Within ML-r2SCAN+rVV10, Pb(111) on VC(110) (rock salt structure) (remark: this method failed a lab check) is found to have a work of separation of 2.03 J/m².

RuAl(110) on ZnWO4(010) (wolframite structure) was studied in ML-r2SCAN+rVV10 (remark: this method failed a lab check), where its work of separation equals 1.14 J/m².

molybdenum(110) bonded to copper aluminum oxide (011̄2) was studied in ML-r2SCAN+rVV10 (remark: this method failed a lab check), where its work of separation equals 2.07 J/m².

Pt₃Sn(111) bonded to C54-type titanium disilicide (010) was studied in ML-r2SCAN+rVV10 (remark: this method failed a lab check), where its work of separation equals 3.42 J/m².

Within ML-r2SCAN+rVV10, lead(001) bonded to hafnium disilicide (111) (remark: this method failed a lab check) is found to have a work of separation of 1.02 J/m².

Within ML-r2SCAN+rVV10, Ru(0001) on SiO2(001) (α-cristobalite structure) (remark: this method failed a lab check) is found to have a work of separation of 2.26 J/m².

lead(111) bonded to pentatungsten trisilicide (101) was studied in ML-r2SCAN+rVV10 (remark: this method failed a lab check), where its work of separation equals 1.82 J/m².

Within ML-r2SCAN+rVV10, copper(111) bonded to Hf-terminated strontium hafnate (010) (remark: this method failed a lab check) is found to have a work of separation of 1.17 J/m².

Within ML-r2SCAN+rVV10, tin(100) bonded to vanadium nitride (001) (remark: this method failed a lab check) is found to have a work of separation of 0.95 J/m².

Within ML-r2SCAN+rVV10, bismuth(0001) bonded to Sr-terminated strontium zirconate (101) (remark: this method failed a lab check) is found to have a work of separation of 0.37 J/m².

Within ML-r2SCAN+rVV10, ruthenium(0001) bonded to lanthanum hexaboride (111) (remark: this method failed a lab check) is found to have a work of separation of 3.14 J/m².

gallium(010) bonded to tantalum hemicarbide (0001) was studied in ML-r2SCAN+rVV10 (remark: this method failed a lab check), where its work of separation equals 3.71 J/m².

Within ML-r2SCAN+rVV10, indium(101) bonded to yttrium disilicate (111) (remark: this method failed a lab check) is found to have a work of separation of 0.50 J/m².

Within ML-r2SCAN+rVV10, Ru(0001) on Si-ended CoSi(111) (FeSi structure) (remark: this method failed a lab check) is found to have a work of separation of 4.33 J/m².

CuPd(110) bonded to sodium tantalate (001) was studied in ML-r2SCAN+rVV10 (remark: this method failed a lab check), where its work of separation equals 0.96 J/m².

Pt(001) on VN(110) (rock salt structure) was studied in ML-r2SCAN+rVV10 (remark: this method failed a lab check), where its work of separation equals 3.66 J/m².

Within ML-r2SCAN+rVV10, lanthanum(001) bonded to strontium orthotitanate (001) (remark: this method failed a lab check) is found to have a work of separation of 1.42 J/m².

Within ML-r2SCAN+rVV10, palladium(001) bonded to molybdenum monoboride (112) (remark: this method failed a lab check) is found to have a work of separation of 4.28 J/m².

Within ML-r2SCAN+rVV10, antimony(0001) bonded to C-terminated molybdenum monocarbide (0001) (remark: this method failed a lab check) is found to have a work of separation of 1.80 J/m².

ruthenium(0001) bonded to palladium silicide (0001) was studied in ML-r2SCAN+rVV10 (remark: this method failed a lab check), where its work of separation equals 3.68 J/m².

Within ML-r2SCAN+rVV10, Cu(001) on Pt2Si(101) (ThH2 structure) (remark: this method failed a lab check) is found to have a work of separation of 2.92 J/m².

Al(111) on OsO2(110) (rutile structure) was studied in ML-r2SCAN+rVV10 (remark: this method failed a lab check), where its work of separation equals 3.28 J/m².

Within ML-r2SCAN+rVV10, cobalt(0001) bonded to TiO2-terminated strontium titanate (001) (remark: this method failed a lab check) is found to have a work of separation of 1.51 J/m².

lead(111) bonded to Mo-terminated dimolybdenum boride (001) was studied in ML-r2SCAN+rVV10 (remark: this method failed a lab check), where its work of separation equals 2.60 J/m².

Within ML-r2SCAN+rVV10, tungsten(110) bonded to SrO-terminated strontium titanate (001) (remark: this method failed a lab check) is found to have a work of separation of 1.15 J/m².

Within ML-r2SCAN+rVV10, Ta(110) on Nb2O5(110) (B-type pentoxide structure) (remark: this method failed a lab check) is found to have a work of separation of 2.66 J/m².

Within ML-r2SCAN+rVV10, Pt(001) on RuSi(110) (caesium chloride structure) (remark: this method failed a lab check) is found to have a work of separation of 4.53 J/m².

Within ML-r2SCAN+rVV10, Ag(001) on ZnAl2O4(001) (spinel structure) (remark: this method failed a lab check) is found to have a work of separation of 0.75 J/m².

Within ML-r2SCAN+rVV10, CuZn(110) bonded to lithium chloride (110) (remark: this method failed a lab check) is found to have a work of separation of 0.42 J/m².

tungsten(110) bonded to Ta-terminated tungsten carbide-type tantalum nitride (0001) was studied in ML-r2SCAN+rVV10 (remark: this method failed a lab check), where its work of separation equals 6.36 J/m².

Within ML-r2SCAN+rVV10, iron(110) bonded to N-terminated ditantalum nitride (1̄21̄1) (remark: this method failed a lab check) is found to have a work of separation of 3.83 J/m².

Within ML-r2SCAN+rVV10, Ca(111) on RuO2(110) (rutile structure) (remark: this method failed a lab check) is found to have a work of separation of 3.95 J/m².